# ML estimates for known or invented materials

With ML-r²SCAN, we obtain for trigonal Al$_{12}$Au$_7$La$_2$ (space group P$\bar{3}$, #147) an imaginary part of the interband dielectric function at 1 eV of 40.8.
With ML-r²SCAN+U+rVV10, we obtain for cubic V$_2$Lu$_2$O$_7$ (space group Fd$\bar{3}$m, #227) an estimated minimum direct energy gap of 0.92 eV.